# Values estimated by a neural network for known or invented materials

Calculations on SrScBi2Pt2O9 (C2/m) with ML-r²SCAN yield a bulk modulus of 146 GPa.